ML-r2SCAN meta-GGA gives O$_{6}$RuTiZn (R$\bar{3}$m) a plasma frequency of 1.49 eV.

ML-r2SCAN meta-GGA gives CrAgAl2 (Pmm2) a plasma frequency of 3.70 eV.

ML-r2SCAN meta-GGA gives B$_{6}$Ni$_{20}$Sr$_{3}$ (Fm$\bar{3}$m) a plasma frequency of 2.47 eV.

ML-r2SCAN meta-GGA predicts that Al$_{2}$CuY$_{2}$ (Cmmm) has a plasma frequency of 4.02 eV.